HPO2 [Cm]; ML-hybrid DFT (HSE06); predicted band-gap energy 7.77 eV
CaNb2O6 [Pmma]; ML-hybrid DFT (HSE06); predicted band-gap energy 3.57 eV
Rb2SeBr2Cl4 [I4/mmm]; ML-hybrid DFT (HSE06); predicted band-gap energy 2.65 eV
lithium cerium oxide (Li4Ce5O12) [Imma]; ML-hybrid DFT (HSE06); predicted band-gap energy 3.78 eV